These calculated values have been blurred a little, so none is exact

At the approximate HSE06 level, the Sc_Si-C_i complex in 4H-SiC (remark: Sc_Si–C_i(+3) can rearrange into a lower defect; Sc_Si–C_i(+3) may not be converged) shows a location of ε(+3/+1) above the valence band edge of -0.14 eV.

At the approximate HSE06 level, La replacing a Hf atom paired with a Si atom occupying a Hf site in monoclinic HfO2 shows a binding energy of the pair in charge state 0 of 1.42 eV.

At the approximate HSE06 level, the P_N substitutional defect with a vacancy left by a missing N atom as its nearest neighbour in wurtzite GaN shows a complex binding energy, P_N(0) + v_N(-1) → P_N–v_N(-1) of 0.94 eV.

According to approximate HSE06, the 1NN complex of the Hf-on-Al substitution with the Ge-on-Al substitution in α-Al2O3 has a 0/-1 level relative to the VBM of 6.34 eV.

According to approximate r2SCAN, the -4 state of Mg_Ga–V_Ga pair in β-Ga2O3 (remark: The guest and the vacancy have formal charges of one sign, so they may repel, and be kept together only by the definition) has a hopping barrier for long-range diffusion (along [0 1 0]) of 1.48 eV.

At the approximate HSE06 level, a nearest-neighbor pair of tantalum replacing a zirconium atom and silicon at a zirconium site in monoclinic ZrO2 (P21/c) shows a ε(+2/+1) above the valence band maximum of 0.56 eV.